| crystal | space group | case | functional | remark | result |
|---|---|---|---|---|---|
| InGaAs2(001) with a Pt2Sn3 overlayer | - | - | ML-r2SCAN with HSE06 band edges | this method failed a lab check | electron Schottky barrier 0.04 eV |
| amorphous Hf2Sc2O7 deposited on GaAs | - | - | ML-r2SCAN with hybrid band edges | a learned potential made the glass; this method failed a lab check | electron tunneling barrier 2.07 eV |
| Co5ZnSe | P4/mmm | neutral Se vacancy, Se-rich | ML-r2SCAN | - | defect formation enthalpy ΔH_f 2.01 eV |
| ZnS | P63mc | Co on Zn's site | ML-r2SCAN with HSE06 band edges | further charges may be stable | trap level E_t − E_v (+/0) 0.22 eV |
| Bi2O12W3 | No. 29 | Br_{i} defect | an ML model of the study of a defect (r2SCAN, against HSE06's band edges) | further charges may be stable | energy of formation of the defect with the Fermi energy at the gap centre, in the growth limit that favours it 3.38 eV |
| La | No. 194 | silver dissolved at low concentration | ML-r2SCAN | - | impurity solution energy relative to its pure element -0.03 eV |
| CuAlSe2(101) (I-42d)/WO3(001) (P4/nmm) | - | - | ML-r2SCAN+rVV10 with HSE06 band edges | - | barrier height for holes going from CuAlSe2 to WO3 1.79 eV |
| BN | No. 216 | N_{i} defect | ML-r2SCAN with HSE06 band edges | further charges may be stable | trap level E_t − E_v (+/0) 1.41 eV |